Estimated by a model fitted to DFT

Crystal & Functional & Remark & Result \\
\hline
rhombohedral PdCoO2(01-12) on top of trigonal Te(10-10) & ML-r²SCAN+rVV10 & this method failed a lab check: work of separation & work of separation per unit area 0.8 J/m² \\
cubic Pb(100) on top of orthorhombic ZrGe(001) & ML-r²SCAN+rVV10 & - & work of separation per unit area 1.3 J/m² \\
La(111) on Mo2C(111) (ζ-Fe2N structure) & ML-r²SCAN+rVV10 & this method has passed no lab check, and failed one on pairs that react & interface separation energy 3.1 J/m² \\
cubic MgAg(100) on top of hexagonal Hf(10-11) & ML-r²SCAN+rVV10 & - & work of separation per unit area 2.8 J/m² \\
hexagonal Be(10-10) on top of cubic Fe(110) & ML-r²SCAN+rVV10 & - & work of separation per unit area 4.6 J/m² \\
cubic CoSi(111) on top of cubic YB12(111) & ML-r²SCAN+rVV10 & - & work of separation per unit area 4.5 J/m² \\
tetragonal Nb4N5(100) on top of tetragonal LaOBr(001) & ML-r²SCAN+rVV10 & this method failed a lab check: work of separation & work of separation per unit area 0.6 J/m² \\
P63/mmc NbSe2(0001) on I4/mmm Ba2ZnN2(101) & ML-r²SCAN+rVV10 & this method failed a lab check: work of separation & work of separation per unit area 0.8 J/m² \\
rhombohedral Mo3Te4(11-20) on top of tetragonal AgInS2(110) & ML-r²SCAN+rVV10 & this method failed a lab check: work of separation & work of separation per unit area 0.5 J/m² \\
tetragonal NbPd3(001) on top of cubic K3OI(100) & ML-r²SCAN+rVV10 & this method failed a lab check: work of separation & work of separation per unit area 2.5 J/m² \\
cubic LiGa(100) on top of cubic MgPd(110) & ML-r²SCAN+rVV10 & - & work of separation per unit area 1.9 J/m² \\
Fm-3m Th(100) on Pnnm Zr2Se(110) & ML-r²SCAN+rVV10 & - & work of separation per unit area 2.6 J/m² \\
P63/mmc Dy(0001) on I4/mcm Co2B(101) & ML-r²SCAN+rVV10 & - & work of separation per unit area 4 J/m² \\
P63/mmc Ti3Al(0001) on Pm-3m VTc(111) & ML-r²SCAN+rVV10 & - & work of separation per unit area 4.8 J/m² \\
monoclinic TaTe2(20-1) on top of cubic Ba3SnO(111) & ML-r²SCAN+rVV10 & - & work of separation per unit area 1.5 J/m² \\
orthorhombic LaRh(001) on top of orthorhombic Ag3Sn(001) & ML-r²SCAN+rVV10 & - & work of separation per unit area 1.9 J/m² \\